formula, space group, case, functional, remark, result
Ti6O3N6, "P2_1, monoclinic", (0 1 0) face, ML-r²SCAN+rVV10, -, specific surface energy 1.56 J m-2
a-As0.36Te0.31S0.22Ge0.11, -, -, an ML model of a learned potential, -, ρ_mass 4.44 g cm⁻³
V dissolved in Co (hcp) at 550 K, -, -, ML-r²SCAN, -, intergranular segregation free energy -0.16 eV
a-Te0.49Ba0.3Si0.14In0.07, -, -, ML-r²SCAN+rVV10, a learned potential made the glass, E-modulus 24.9 GPa
Re (0001) on top of KCl (001) (rock salt structure), -, -, ML-r²SCAN+rVV10, this method failed a lab check, work of separation (WoS) 0.43 J m-2
In3TeSe3, "R-3, rhombohedral", -, ML-HSE06, -, estimated bandgap energy 0.00 eV
Ba7In4HfTa4O24, "R3m, rhombohedral", (01-15) face, ML-r²SCAN, -, specific surface energy 1.11 J m-2
YPd3S4, "Pm-3n, cubic", -, ML-r²SCAN+rVV10, -, shear modulus 28.8 GPa
ordered Sn0.25Ge0.75O2, "Immm, orthorhombic", native O interstitial (O(i)), ML-HSE06, further charges may be stable, E(0/1+) - E_VBM 0.76 eV
a-Se0.51Ge0.42Te0.07, -, -, ML-r²SCAN+D3, a learned potential made the glass, E_form -0.13 eV atom⁻¹
K2HgIrBr6, "R-3, rhombohedral", -, ML-r²SCAN+rVV10, -, estimated bandgap energy 0.53 eV
amorphous C78Ba14Cr8 oxide, -, -, ML-r²SCAN, a learned potential made the glass, εs 7.16
interface between Ca5Au2 and BP (110), -, -, ML-r²SCAN, -, interfacial energy 0.27 J m-2
interface between Mo2B and ZnTe (001), -, -, ML-r²SCAN with HSE06 band edges, this method failed a lab check, n-type barrier height 1.45 eV
Y2Zr3N6, "C2/m, monoclinic", -, ML-r²SCAN, -, ΔHf -1.83 eV atom⁻¹
BaCaGeO4, "Pnma, orthorhombic", -, ML-r²SCAN, -, r2SCAN electronic dielectric constant 3.20
a-Si0.56Ta0.35Ti0.09O2.17, -, -, ML-r²SCAN, a learned potential made the glass, E_form -2.93 eV atom⁻¹
PdSeS, "Cc, monoclinic", -, ML-r²SCAN+rVV10, -, hole mass 0.78 m_e
amorphous Al28.6Ge9.5O61.9, -, -, ML-r²SCAN+rVV10, a learned potential made the glass, E-modulus 141 GPa
Pb4TiGe3O12, "R3m, rhombohedral", (01-18) face, ML-r²SCAN, -, specific surface energy 0.87 J m-2
K3LiCe2S6, "C2/m, monoclinic", -, ML-HSE06, -, estimated bandgap energy 2.50 eV
indium (In), "P6_3/mmc, hexagonal", single phosphorus impurity atom, ML-r²SCAN, -, dissolution energy from the elemental solute 0.79 eV
Ba2Zn4CoPd, "Fmm2, orthorhombic", -, ML-r²SCAN, -, estimated bandgap energy 0.00 eV
"tetragonal Sr4As2O (001) on a hexagonal K3As (0001) substrate, coincidence cell 2", -, -, ML-r²SCAN+rVV10, this method failed a lab check, work of interfacial separation 0.54 J m-2
"interface of CdSeTe (Te content 75%) with CdMgTe (Cd content 81.25%), pseudomorphic on CdTe(001)", -, -, ML-HSE06 + spin-orbit coupling, this method failed a lab check, CBM of Cd0.8125Mg0.1875Te relative to CdSe0.25Te0.75 0.41 eV
"amorphous silicon lanthanum oxynitride (La/(Si+La) = 0.49, N/(N+O) = 0.07)", -, -, ML-r²SCAN, a learned potential made the glass, E_form -3.23 eV atom⁻¹
Fe6Co4Si3Ni4Pd3, "P-6m2, hexagonal", -, ML-r²SCAN, -, shear modulus 70 GPa
Cd2FeSn4F16, Pmm2, "(100) surface, from the bulk band edges", ML-r²SCAN+U, -, IP 5.88 eV
β-Co (100) on orthorhombic AgCuS (010), -, -, ML-r²SCAN+rVV10 with HSE06 band edges, this method failed a lab check, n-type barrier height 0.53 eV
"interface of KTaO3 with Ba0.5Pb0.5SnO3, pseudomorphic on YInO3(001)", -, -, an ML model of a dielectric-dependent hybrid + spin-orbit coupling, this method failed a lab check, VBM of KTaO3 relative to Ba0.5Pb0.5SnO3 -0.22 eV
PtBi2 on diamond(111), -, -, ML-r²SCAN with HSE06 band edges, this method failed a lab check, n-type barrier height 4.07 eV
PdBi2/ML antimonene junction, -, -, ML-r²SCAN+rVV10, -, rigid work of separation 0.35 J m-2